Machine-learning estimates, not calculations

Task: estimate the surrogate HSE06 result for a complex of Ba on the Al site and Ga in place of one Al atom in α-Al2O3 (remark: shallow levels aren't counted).
Answer: distance of the 0/-1 level below the conduction band 6.48 eV

Q: What does ML-predicted HSE06 give for the nearest-neighbour configuration of an interstitial C atom and the Cl-on-P substitution in ZB InP?
A: The pair binding energy at total charge 0 is 1.51 eV.

Task: estimate the ML-predicted HSE06 result for a complex of P substituting for N and C at a site normally held by N at nearest-neighbour separation in bulk hexagonal BN.
Answer: binding energy (Fermi level at the valence band's top) 1.14 eV

Q: What does ML-estimated HSE06 give for Ta on the Ti sublattice with a single K atom replacing Ti as its nearest neighbour in anatase TiO2 (I41/amd)?
A: The complex binding energy, K_Ti(-3) + Ta_Ti(+1) → K_Ti–Ta_Ti(-2) is 0.27 eV.

Q: What does ML-predicted hybrid DFT (HSE06) give for interstitial vanadium diffusion in garnet Al5O12Y3 (Ia-3d) (q=+3)?
A: The migration barrier is 1.08 eV.

Q: What does estimated HSE06 give for a vacant O site beside an As_Ga substitution in β-Ga2O3 (C2/m) (remark: shallow levels aren't counted)?
A: The (+4/+2) level measured from the valence band maximum is 1.67 eV.

Task: estimate the surrogate HSE06 result for P at a site normally held by Hf as a nearest neighbour of Y substituting for Hf in polar orthorhombic HfO2 (remark: shallow levels aren't counted).
Answer: depth of the -2/-4 level below the CBM 0.85 eV

Q: What does surrogate r2SCAN give for Al atom at an interstitial site carrying total charge +1 in SrTiO3 (I4/mcm) (tetragonal)?
A: The long-range migration barrier is 1.24 eV.

Task: estimate the ML-estimated HSE06 result for the F_i-Na_i pair in silicon.
Answer: equilibrium binding energy at mid-gap 0.35 eV

Q: What does ML-predicted HSE06 give for the interstitial Co atom, q = 0 in LaAlO3 (R-3c) (rhombohedral)?
A: The hopping barrier for long-range diffusion is 1.44 eV.

Q: What does ML-HSE06 give for Zr migration by the interstitial mechanism in YF3 (Pnma) (orthorhombic, charge +4)?
A: The kinetic barrier to long-range diffusion is 2.41 eV.

Q: What does ML-HSE06 give for the 1NN complex of the Se-on-O substitution with Sc on the Mg sublattice in B1 MgO (remark: shallow levels aren't counted)?
A: The ε(+1/0) above the valence band maximum is 6.08 eV.

Q: What does surrogate HSE06 give for a Li atom at an interstitial site beside a Zn_Ge substitution in germanium?
A: The neutral complex dissociation energy is 1.46 eV.

Q: What does ML-predicted HSE06 give for Ag on Al's site next to Be on Al's site in wurtzite AlN (P63mc)?
A: The binding energy in the neutral charge state is 0.48 eV.

Q: What does estimated HSE06 give for the first-neighbour pair formed by a single Mn interstitial and Te on the O sublattice in fluorite CeO2 (remark: shallow levels aren't counted)?
A: The transition level for +6/+5 relative to the VBM is 0.87 eV.

Q: What does ML-HSE06 give for Sr in place of one Hf atom next to substitutional W on the Zr sublattice in HfZrO4 (Pc) (an ordered alloy)?
A: The association energy for Sr_Hf(0) + W_Zr(+2) → Sr_Hf–W_Zr(+2) is 0.39 eV.

Q: What does estimated HSE06 give for Co migration by the interstitial mechanism in ZnO (P63mc) (wurtzite, charge 0)?
A: The migration barrier is 0.46 eV.

Task: estimate the estimated HSE06 result for the nearest-neighbour configuration of K at an interstitial site and interstitial Cu in α-quartz SiO2 (P3221) (remark: shallow levels aren't counted).
Answer: ε(+2/0) referenced to the valence band edge 4.43 eV

Task: estimate the ML-predicted r2SCAN result for W_i carrying total charge +2 in bixbyite Sc2O3.
Answer: migration enthalpy 2.41 eV

Q: What does ML-estimated HSE06 give for O occupying one N site directly beside one Se atom in place of a host N atom in orthorhombic Si2N2O?
A: The binding energy (positive if they attract) (O_N(+1) + Se_N(+1) → O_N–Se_N(+2)) is -0.59 eV.

Task: estimate the ML-HSE06 result for the 0 state of interstitial Pt atoms in rutile SnO2.
Answer: long-range migration barrier 0.64 eV

Q: What does ML-estimated HSE06 give for Al on Si's site next to Sb on C's site in 4H-SiC (remark: shallow levels aren't counted)?
A: The ε(+1/0) above the valence band maximum is 0.67 eV.

Task: estimate the ML-estimated r2SCAN result for the interstitial Mo atom [+4] in GaN (P63mc) (wurtzite).
Answer: hopping barrier for long-range diffusion 1.71 eV

Q: What does ML-HSE06 give for an extra, interstitial Li atom beside a Co interstitial in bixbyite In2O3?
A: The pair binding energy at total charge +2 is -0.25 eV.